Compound & Symmetry & Method & Result \\
\hline
TlCuMnRh$_{3}$ & P2$_{1}$/m, monoclinic & ML-HSE06 & predicted E$_{g}$ 0.00 eV \\
GaIr$_{3}$O$_{8}$ & Immm, orthorhombic & ML-r²SCAN+U & heat of formation -1.16 eV per atom \\